Machine-learning estimates for known or invented materials (not first-principles results).

Calculations on a SrTiO₃/K₀.₅Na₀.₅TaO₃ heterostructure on a (001) BaTiO₃ substrate with an ML model of a dielectric-dependent hybrid + SOC (remark: this method failed a lab check) yield a VBM of SrTiO₃ relative to K₀.₅Na₀.₅TaO₃ of 0.40 eV.
Calculations on a-Al₂₁.₁Hf₈.₃Y₄.₉Ti₃.₄O₆₂.₃ with ML-r²SCAN+rVV10 (remark: a learned potential made the glass) yield a dens. of 5.23 g/cm^3.
With ML-r²SCAN+rVV10, we obtain for triclinic C₁₆H₂₈N₂O₁₀PdSe₄ (P-1) a conduction-band effective mass of 6.0 m_e.
With ML-r²SCAN+rVV10, we obtain for trigonal CsAgTcCl₆ (P-31c) a mh* of 15.9 m_e.
With ML-r²SCAN with hybrid band edges, we obtain for amorphous Hf1O0.8P0.8 on In2AsP (remark: a learned potential made the glass; this method failed a lab check) a conduction band offset (barrier for electrons) of 1.82 eV.
Calculations on tetragonal TlInS₂ (I4/mcm) (temperature: 300) with ML-r²SCAN+rVV10 yield a mean κ_lat at 300 K with no phonon–isotope scattering (r2SCAN phonon BTE) of 0.94 W m-1 K-1.
With ML-r²SCAN, we obtain for La4Ni2Au5 (P2/m) an enthalpy of formation of -0.68 eV/atom.
Calculations on trigonal Nb₆Hg₂Ga₂C₃(01-12) (P-3m1) with ML-RPBE yield a DFT-RPBE OH adsorption energy of -1.27 eV.